Surrogate-model predictions

P63/mmc Tm(0001) on Immm LiC(101) / ML-predicted r2SCAN+rVV10 (remark: this method failed a lab check: work of separation) / work of separation per unit area 1.51 J/m2
cubic cobalt disilicide (110) on a rock-salt indium monotelluride (111) substrate / ML-predicted r2SCAN+rVV10 / work of separation per unit area 1.6 J/m2
rhombohedral lanthanum aluminate (11-20) on a cubic zinc sulfide (110) substrate / ML-predicted r2SCAN+rVV10 / work of separation per unit area 1.26 J/m2
cubic Pd3Sn(110) on an orthorhombic LaRh(010) substrate / ML-predicted r2SCAN+rVV10 / work of separation per unit area 3 J/m2
hexagonal Zr5Al3C(10-11) on a fcc platinum(100) substrate / ML-predicted r2SCAN+rVV10 / work of separation per unit area 5.41 J/m2
hexagonal LaZn5(10-10) on a CrB-type tantalum monoboride (010) substrate / ML-predicted r2SCAN+rVV10 / work of separation per unit area 3.85 J/m2
orthorhombic platinum digermanide (110) on a rhombohedral nickel subsulfide (10-11) substrate / ML-predicted r2SCAN+rVV10 / work of separation per unit area 1.48 J/m2
tetragonal Mo3B2(100) on a cubic LuNiSb(110) substrate / ML-predicted r2SCAN+rVV10 (remark: this method failed a lab check: work of separation) / work of separation per unit area 3.37 J/m2